Neural-network predictions for known or invented materials.

ML-r²SCAN+U+rVV10 run on CaAlI₃ (calcium aluminum iodide) in No. 148, (02-21) surface plane finished: ionization potential = 5.4 eV
ML-r²SCANh run on CaY₂Co₂Ti₃O₁₂ in No. 142, neutral O vacancy (V_O), oxygen chemical potential at its upper limit finished: formation enthalpy = 5.8 eV
ML-DD-RSH-CAM run on Sn₂GeAs₄ in No. 82, Ge vacancy (V_Ge) (remark: further charges may be stable) finished: (+/0) CTL above the VBM = 0.1 eV
ML-r²SCAN run on Zr₃Ru in contact with a-Al₂O₃ (remark: a learned potential made the glass; this method failed a lab check) finished: EWF = 3.7 eV
ML-r²SCAN+rVV10 run on Ta₀.₅₉Sn₀.₂₈H₀.₁₃ glass (2.656 g/cc) (remark: a learned potential made the glass) finished: energy of formation ΔE_f = 0.3 eV per atom
ML-HSE run on Fe₆WO₁₂ (iron tungsten oxide) in No. 1 finished: ΔH_f = -1.8 eV per atom
ML-r²SCAN+rVV10 run on Sn₀.₈₄In₀.₁₆O₁.₉₂ glass (remark: a learned potential made the glass) finished: elastic modulus (E) = 126 GPa
ML-r²SCAN run on intermetallic Hf₁₂Mg₃Sn in No. 123 finished: predicted band gap = 0.0 eV
ML-r²SCAN+rVV10 run on In₀.₇Mg₀.₁₆Ge₀.₀₉Zn₀.₀₅O₁.₄₄ glass (remark: a learned potential made the glass) finished: energy of formation ΔE_f = -1.9 eV per atom
ML-r²SCAN run on Mo3Re2C4 in P63/mmc, neutral C vacancy, C-rich finished: formation enthalpy = 2.0 eV
ML-r²SCAN run on intermetallic Dy₂RhAg in No. 225 finished: plasma frequency ω_p = 5.5 eV
ML-r²SCAN run on amorphous Sn49In39Cu7Ge5 oxide (remark: a learned potential made the glass) finished: total dielectric constant (electronic + ionic) = 15
ML-r²SCAN run on intermetallic MoAg₂Cu in No. 123 finished: ΔH_f = 0.2 eV per atom
ML-r²SCAN+rVV10 with HSE06 band edges run on K(110) on ZnGa2O4(001) (spinel structure) finished: E_c − E_F at the interface = 0.0 eV
ML-r²SCAN run on La₅Si₃/AlGaN₂ (000-1) finished: interface energy per unit area = 0.4 J/m2
ML-r²SCAN on a learned potential's paths run on intermetallic La₂NiAu in No. 26, interstitial Ni (Niᵢ) diffusion, path: the easiest finished: migration energy = 0.5 eV
ML-r²SCAN+U run on Fe₂Bi₂Te₃O₃ in No. 15, T/K = 300 finished: phonon thermal conductivity of the isotopically pure crystal = 1.3 W/m-K
ML-r²SCAN run on (331) intermetallic Co₂TiIn surface in No. 225 finished: vacuum work function = 4.1 eV
ML-r²SCAN+rVV10 run on Si₀.₅₈Y₀.₄₂O₁.₇₉ glass (remark: a learned potential made the glass) finished: energy of formation ΔE_f = -3.4 eV per atom
ML-HSE run on Ge₇H₁₀O₄S₂ in No. 9 finished: predicted band gap = 3.8 eV
ML-r²SCAN run on intermetallic NiPd₆Pt₂ in No. 2 finished: K_0 = 196 GPa
ML-r²SCAN+U and HSE06 run on Y₂Mn₂O₅ (yttrium manganese oxide) in No. 146 finished: ε_s = 17
ML-r²SCAN+rVV10 with HSE06 band edges run on HfN (100)–monolayer GeSe interface (remark: this method failed a lab check) finished: E_c − E_F at the interface = 0.4 eV
ML-r²SCAN+rVV10 run on Gd₃YO₃ (gadolinium yttrium oxide) in No. 12, (20-1) surface plane finished: E_surf = 1.1 J/m2
ML-r²SCAN+rVV10 run on ordered BaSe₀.₂₅S₀.₇₅ in No. 6, T/K = 300 finished: phonon thermal conductivity of the isotopically pure crystal = 3 W/m-K
ML-r²SCAN+rVV10 run on CdZn₂Se₃ (cadmium zinc selenide) in No. 9 finished: K_0 = 63 GPa
ML-HSE run on Tl₃VFe₃SbSe₈ in No. 5 finished: predicted band gap = 1.4 eV
ML-r²SCAN, quasi-harmonic to first order run on Nb₅Sn₂Ge₂P₄ in No. 1 finished: r2SCAN-calculated average linear thermal expansivity at room temperature = 9 ppm/K
ML-r²SCAN run on amorphous SiO₂–HfO₂ dielectric stack incorporating a layer of La–Sc–O with cation fractions of 50% La and 50% Sc (remark: a learned potential made the glass; this method failed a lab check; the HfO2 is largely crystalline) finished: threshold voltage shift = -0.42 V
ML-r²SCAN+rVV10 with HSE06 band edges run on rhombohedral KBrO₃ (11-20)/cubic GaAs (110) junction finished: valence band offset ΔE_v (positive if lower in GaAs) = -3.4 eV
ML-LDA run on HoLuGe (holmium lutetium germanide) in No. 129 finished: modulus of rigidity = 46 GPa
ML-HSE06 with spin–orbit coupling run on interface of Ga₀.₆₈₇₅In₀.₃₁₂₅Sb with In₀.₈₁₂₅Al₀.₁₈₇₅As₀.₆₈₇₅Sb₀.₃₁₂₅ (substrate: In₀.₆₈₇₅Al₀.₃₁₂₅Sb(001)) (remark: this method failed a lab check) finished: conduction band offset ΔE_c (positive if lower in In₀.₃₁₂₅Ga₀.₆₈₇₅Sb) = -0.3 eV